Machine-learning estimates, not calculations

We ran ML-estimated HSE06 on a nearest-neighbor pair of an extra, interstitial cobalt atom and tantalum at a hafnium site in monoclinic HfO2 and found that its defect-pair binding energy for Ta_Hf(+1) + Co_i(+2) → Ta_Hf–Co_i(+3) is -0.46 eV.
When the Be_C-O_i complex in 4H-SiC is calculated with ML-predicted HSE06, the pair binding energy at total charge +1 is 2.95 eV.